Estimated by a model fitted to DFT

ZrGeO4 (001) [I41/a]/NaH (100) [Fm-3m] was studied in surrogate r2SCAN+rVV10, where its work per unit area to separate the interface into two free surfaces equals 0.73 J/m².

Within surrogate r2SCAN+rVV10, Sr2Nb2O7 (010) [Cmc21]/CdS (110) [F-43m] is found to have a work per unit area to separate the interface into two free surfaces of 0.82 J/m².

I4/mcm CuAl2(211) on Pm-3m ScF3(110) was studied in surrogate r2SCAN+rVV10 (remark: this method failed a lab check: work of separation), where its work per unit area to separate the interface into two free surfaces equals 0.52 J/m².

Pm-3m ScPt3(100) on R-3m NaYS2(0001) was studied in surrogate r2SCAN+rVV10 (remark: this method failed a lab check: work of separation), where its work per unit area to separate the interface into two free surfaces equals 0.54 J/m².

Fm-3m SrCl2(110) on R-3m KTbS2(10-14) was studied in surrogate r2SCAN+rVV10, where its work per unit area to separate the interface into two free surfaces equals 0.47 J/m².

Ir2P (111) [Fm-3m]/LiF (100) [Fm-3m] was studied in surrogate r2SCAN+rVV10 (remark: this method failed a lab check: work of separation), where its work per unit area to separate the interface into two free surfaces equals 0.31 J/m².

Within surrogate r2SCAN+rVV10, SrSn (001) [Cmcm]/ZnSiN2 (100) [Pna21] (remark: this method failed a lab check: work of separation) is found to have a work per unit area to separate the interface into two free surfaces of 1.5 J/m².

Within surrogate r2SCAN+rVV10, TaB (001) [Cmcm]/BP (111)B [F-43m] (remark: this method failed a lab check: work of separation) is found to have a work per unit area to separate the interface into two free surfaces of 3.18 J/m².

HoHg (100) [Pm-3m]/Ta2C (0001) [P-3m1] was studied in surrogate r2SCAN+rVV10, where its work per unit area to separate the interface into two free surfaces equals 3.35 J/m².

Within surrogate r2SCAN+rVV10, Ag2GeO3 (001) [P212121]/SiO2 (10-11) [P3221] is found to have a work per unit area to separate the interface into two free surfaces of 2.74 J/m².

Within surrogate r2SCAN+rVV10, Y(0001) on KTaO3(110) (cubic perovskite structure) (remark: this method failed a lab check: a work of adhesion's change between two substrates) is found to have a reversible work per unit area to separate the interface into two free surfaces of 2.37 J/m².

Within surrogate r2SCAN+rVV10, Hf5Ge3 (10-11) [P63/mcm]/RbSmO2 (10-14) [R-3m] (remark: this method failed a lab check: work of separation) is found to have a work per unit area to separate the interface into two free surfaces of 1.42 J/m².